# A fitted model's guesses for materials that may not exist

Q: What does ML-HSE06 + spin-orbit coupling give for the InAs0.1875P0.8125/In0.625Ga0.375As interface, (001) orientation, at the in-plane lattice constant of InAs?
A: The estimated bandgap of In0.625Ga0.375As is 0.29 eV.

Task: estimate the ML-HSE06 + spin-orbit coupling result for the In0.4375Ga0.5625As0.9375Sb0.0625/ZnSe0.125Te0.875 interface, (110) orientation, at the in-plane lattice constant of In0.125Al0.875Sb.
Answer: estimated bandgap of ZnSe0.125Te0.875 1.5 eV

Task: estimate the ML-HSE06 + spin-orbit coupling result for the Al0.25Ga0.75As/In0.1875Ga0.8125As0.875P0.125 interface, (001) orientation, at the in-plane lattice constant of AlAs.
Answer: estimated bandgap of In0.1875Ga0.8125As0.875P0.125 1.2 eV

Task: estimate the ML-HSE06 + spin-orbit coupling result for the In0.0625Ga0.9375As0.25Sb0.75/In0.8125Al0.1875As0.75P0.25 interface, (001) orientation, at the in-plane lattice constant of InP.
Answer: estimated bandgap of In0.8125Al0.1875As0.75P0.25 1.0 eV

Task: estimate the ML-HSE06 + spin-orbit coupling result for the In0.1875Al0.3125Ga0.5Sb/Zn0.1875Cd0.3125Mg0.5Se interface, (001) orientation, at the in-plane lattice constant of GaSb.
Answer: estimated bandgap of Zn0.1875Cd0.3125Mg0.5Se 2.3 eV

Q: What does ML-HSE06 + spin-orbit coupling give for the Si0.09375Ge0.90625/In0.375Al0.625As0.75P0.25 interface, (110) orientation, at the in-plane lattice constant of GaAs0.875P0.125?
A: The estimated bandgap of In0.375Al0.625As0.75P0.25 is 1.5 eV.

Task: estimate the ML-HSE06 + spin-orbit coupling result for the ZnS0.9375Te0.0625/ZnS0.5625Se0.4375 interface, (001) orientation, at the in-plane lattice constant of AlP0.6875Sb0.3125.
Answer: estimated bandgap of ZnS0.5625Se0.4375 2.5 eV

Task: estimate the ML-HSE06 + spin-orbit coupling result for the In0.1875Ga0.8125As0.6875P0.3125/AlP interface, (001) orientation, at the in-plane lattice constant of InP.
Answer: estimated bandgap of AlP 1.4 eV

Q: What does ML-HSE06 + spin-orbit coupling give for the In0.125Ga0.875As/Al0.375Ga0.625As0.625P0.375 interface, (001) orientation, at the in-plane lattice constant of GaAs?
A: The estimated bandgap of Al0.375Ga0.625As0.625P0.375 is 1.9 eV.

Q: What does ML-HSE06 + spin-orbit coupling give for AlAs0.875P0.125/In0.25Al0.75As0.9375P0.0625 on GaAs(001)?
A: The estimated bandgap of In0.25Al0.75As0.9375P0.0625 is 1.8 eV.

Task: estimate the ML-HSE06 + spin-orbit coupling result for the Al0.0625In0.9375N/Al0.375Ga0.625N interface, (0001) orientation, at the in-plane lattice constant of In0.3125Al0.6875N.
Answer: estimated bandgap of Al0.375Ga0.625N 3.4 eV

Task: estimate the ML-HSE06 + spin-orbit coupling result for In0.125Ga0.875As0.8125P0.1875/Al0.125Ga0.875As0.375Sb0.625 on GaAs(001).
Answer: estimated bandgap of Al0.125Ga0.875As0.375Sb0.625 0.8 eV